Estimated by a model fitted to DFT

With ML-predicted r2SCAN+rVV10, we obtain for R-3m PtTe(0001) on P6/mmm BaAg5(0001) a work of separation of 1.13 J/m².
Calculations on a film of β-W(110) on V3Sn(110) with ML-predicted r2SCAN+rVV10 yield a work of separation of 6.7 J/m².
With ML-predicted r2SCAN+rVV10, we obtain for a film of Ba2ZnAs2(010) on Mg2Sn(110) a work of separation of 0.71 J/m².
Calculations on a film of LaZn5(11-21) on BaTe2(112) with ML-predicted r2SCAN+rVV10 (remark: this method failed a lab check: work of separation) yield a work of separation of 1.32 J/m².
With ML-predicted r2SCAN+rVV10, we obtain for a film of CoF2(101) on cubic CuI(110) a work of separation of 0.25 J/m².
Calculations on a film of PaIr3(111) on MgAl2Se4(0001) with ML-predicted r2SCAN+rVV10 (remark: this method failed a lab check: work of separation) yield a work of separation of 0.85 J/m².
Calculations on a film of Pb2ZrTiO6(100) [perovskite (110)] on LaScO3(001) with ML-predicted r2SCAN+rVV10 yield a work of separation of 3.17 J/m².
With ML-predicted r2SCAN+rVV10, we obtain for Fm-3m Al(100) on P-3m1 La2O2Se(01-11) (remark: this method failed a lab check: work of separation) a work of separation of 0.83 J/m².